The numbers that follow are not calculations or measurements: all are machine-learned estimates of what the specified method would give. Some random noise has been added.

For an interface between RhSi and SiGe (100) containing titanium at an interstitial site (remark: an idealized interface), the ML-estimated r²SCAN bulk-to-interface transfer energy (dopant energy at the best interface site minus that in the semiconductor) is -2.9 eV.
Q: What is the ML-estimated r²SCAN segregation energy (negative when the best interface site is more stable than a site inside the semiconductor) for arsenic at a site normally held by Ge in the interfacial region of LaGe/Ge (100) (remark: an idealized interface)? A: -1.9 eV.
The dopant segregation energy (positive if the dopant prefers the semiconductor interior to every interface site) that ML-estimated r²SCAN assigns to the zinc interstitial at an interface site in the ZrIr3 (relaxed from COD 1523584)/SiGe (100) stack (remark: an idealized interface) is about -2.6 eV.
This section concerns substitutional phosphorus on the Si site located at the Si (111)/Rh2Si (Co2Si type) boundary (remark: an idealized interface), whose interfacial dopant segregation energy in ML-estimated r²SCAN is -1.0 eV.
In this work, the segregation energy (negative when the best interface site is more stable than a site inside the semiconductor) for a single iron interstitial at the buried interface of Mo3Ge-covered Si (111) (remark: an idealized interface) at the ML-estimated r²SCAN level is -2.75 eV.
At the ML-estimated r²SCAN level, the minimum segregation energy (interface minus semiconductor interior, at the most favourable site) for a single molybdenum interstitial in the interfacial region of NbH2/Si (110) (remark: an idealized interface) is -1.67 eV.
The ML-estimated r²SCAN number for the segregation energy (best interface site versus semiconductor bulk, negative values favour pile-up) of arsenic occupying one Si site sitting between the YGa6 film and the Si (100) surface (remark: an idealized interface) is -1.0 eV.
System: antimony on the Si sublattice at the interface of ZrGa on Si (110) (remark: an idealized interface); functional: ML-estimated r²SCAN; interface segregation energy: about -0.9 eV.
The entry for YZn3 on Si (110) with an interstitial zirconium atom at the interface (remark: an idealized interface) records the ML-estimated r²SCAN bulk-to-interface segregation energy as about -2.1 eV.
The segregation energy (final minus initial energy as the dopant leaves the semiconductor interior for the best interface site) that ML-estimated r²SCAN assigns to the Ta_i defect at the interface that Si (111) forms with Mo3Si (remark: an idealized interface) is -2.2 eV.
